Q: What does ML-DFT-r2SCAN give for AsFe28Ga3O48 (P-1, no. 2)?
A: The bulk modulus B_0 is 190 GPa.